orthorhombic Zr$_{3}$Cu$_{6}$Ga$_{5}$ (space group Immm, #71)
functional: ML-DFT (r2SCAN)
states at the Fermi level: 0.39 per eV per atom

monoclinic Y$_{2}$TiN$_{2}$ (space group Cm, #8)
functional: ML-DFT (r2SCAN)
states at the Fermi level: 0.36 per eV per atom